Calculated results with some random noise added

Compound & System & Method & Result \\
\hline
polar orthorhombic HfO2 & Y on Hf's site next to Y on Hf's site & approximate HSE06 & binding energy for Y_Hf(-1) + Y_Hf(-1) → Y_Hf–Y_Hf(-2) -0.24 eV \\
monoclinic ZrO2 & first-neighbour pair formed by N occupying one O site and Ga on the Zr sublattice & approximate HSE06 & charge-neutral pair binding energy 2.65 eV \\